Surrogate-model predictions

{"compound": "BaI2(100) [Pnma]/MnTiO3(01-12) [R-3] stack", "method": "surrogate r2SCAN+rVV10", "ideal work of separation (W_sep) [J/m²]": 0.5}
{"compound": "Ce(001)/corundum-type Ga2O3(11−20) stack", "method": "surrogate r2SCAN+rVV10", "remark": "this method failed a lab check: a work of adhesion's change between two substrates", "separation work [J/m²]": 3.04}
{"compound": "Pnnm FeSe2(101) on R-3m LaCuO2(01-12)", "method": "surrogate r2SCAN+rVV10", "ideal work of separation (W_sep) [J/m²]": 0.58}
{"compound": "TiSi(210) [Pnma]/Mo5Si3(100) [I4/mcm] stack", "method": "surrogate r2SCAN+rVV10", "ideal work of separation (W_sep) [J/m²]": 3.92}
{"compound": "HfMo2(110) [Fd-3m]/Cs(110) [Im-3m] stack", "method": "surrogate r2SCAN+rVV10", "ideal work of separation (W_sep) [J/m²]": 0.94}
{"compound": "Pnma Cr3C2(001) on P63/mmc Ru(10-11)", "method": "surrogate r2SCAN+rVV10", "ideal work of separation (W_sep) [J/m²]": 5.48}
{"compound": "Ti2AlN(0001) [P63/mmc]/Ag2BaSnS4(010) [I222] stack", "method": "surrogate r2SCAN+rVV10", "remark": "this method failed a lab check: work of separation", "ideal work of separation (W_sep) [J/m²]": 2.96}
{"compound": "Pnma Ir3Si4(100) on Pnnm PtGe2(110)", "method": "surrogate r2SCAN+rVV10", "ideal work of separation (W_sep) [J/m²]": 2.1}
{"compound": "RuB2(001) [Pmmn]/Ni(111) [Fm-3m] stack", "method": "surrogate r2SCAN+rVV10", "ideal work of separation (W_sep) [J/m²]": 3.38}
{"compound": "P63/mmc Hf(10-10) on P63/mmc Lu(0001)", "method": "surrogate r2SCAN+rVV10", "ideal work of separation (W_sep) [J/m²]": 3.33}
{"compound": "CoAl(110) [Pm-3m]/Cu2CdSiTe4(110) [I-42m] stack", "method": "surrogate r2SCAN+rVV10", "remark": "this method failed a lab check: work of separation", "ideal work of separation (W_sep) [J/m²]": 1.36}
{"compound": "Sr(001)/MoN(0001) stack", "method": "surrogate r2SCAN+rVV10", "remark": "this method has passed no lab check, and failed one on pairs that react", "separation work [J/m²]": 2.48}
{"compound": "Be(10-11) [P63/mmc]/Nb2Se3(10-1) [P21/m] stack", "method": "surrogate r2SCAN+rVV10", "ideal work of separation (W_sep) [J/m²]": 0.53}
{"compound": "ZrTe3(10-1) [P21/m]/Fe3Al(110) [Fm-3m] stack", "method": "surrogate r2SCAN+rVV10", "ideal work of separation (W_sep) [J/m²]": 1.91}
{"compound": "Cr5B3(112) [I4/mcm]/Mg(10-10) [P63/mmc] stack", "method": "surrogate r2SCAN+rVV10", "ideal work of separation (W_sep) [J/m²]": 2.88}
{"compound": "Ca3PN(110) [Pm-3m]/Ba2CaWO6(112) [I4/m] stack", "method": "surrogate r2SCAN+rVV10", "ideal work of separation (W_sep) [J/m²]": 0.82}
{"compound": "ZrTe(10-10) [P-6m2]/Zn3P2(100) [P42/nmc] stack", "method": "surrogate r2SCAN+rVV10", "remark": "this method failed a lab check: work of separation", "ideal work of separation (W_sep) [J/m²]": 0.58}
{"compound": "Nb3Pt(100) [Pm-3n]/TaGe2(10-11) [P6222] stack", "method": "surrogate r2SCAN+rVV10", "ideal work of separation (W_sep) [J/m²]": 4.05}
{"compound": "Fd-3m MgRh2O4(100) on Fm-3m SrSe(100)", "method": "surrogate r2SCAN+rVV10", "ideal work of separation (W_sep) [J/m²]": 1.81}
{"compound": "Zn(0001)/BaWO4(101) stack", "method": "surrogate r2SCAN+rVV10", "remark": "this method failed a lab check: a work of adhesion's change between two substrates", "separation work [J/m²]": 0.36}
{"compound": "AgMg(110)/ZnO(10−10) stack", "method": "surrogate r2SCAN+rVV10", "remark": "this method failed a lab check: a work of adhesion's change between two substrates", "separation work [J/m²]": 1.43}
{"compound": "LaH2(110) [Fm-3m]/CaO(100) [Fm-3m] stack", "method": "surrogate r2SCAN+rVV10", "remark": "this method failed a lab check: work of separation", "ideal work of separation (W_sep) [J/m²]": 0.75}
{"compound": "Cu2SiS3(010) [Cc]/Sr3BiN(110) [Pm-3m] stack", "method": "surrogate r2SCAN+rVV10", "ideal work of separation (W_sep) [J/m²]": 1.17}
{"compound": "R-3m CuRhO2(01-12) on Pn-3m SiC2N4(100)", "method": "surrogate r2SCAN+rVV10", "ideal work of separation (W_sep) [J/m²]": 1.05}